Machine-learning estimates, not calculations

formula & case & functional & result \\
\hline
wurtzite GaN & complex of As on the N site and an extra, interstitial Cu atom & ML-HSE06 & equilibrium binding energy at the conduction band's bottom 0.54 eV \\
monoclinic HfO2 & extra Cu atom between lattice sites immediately neighbouring a single Na interstitial & estimated HSE06 & pair binding energy at total charge +3 -0.29 eV \\